* Cr3GaC2 (P63/mmc): ML-DFT (r2SCAN) shear elastic modulus 101 GPa
* AgBaLaSe$_3$ (Cmcm), $\mathrm{Mg_{La}}$ defect: ML-r2SCAN+rVV10 with HSE06 band edges (remark: further charges may be stable) (0/-) defect level above the top of the valence band 0.22 eV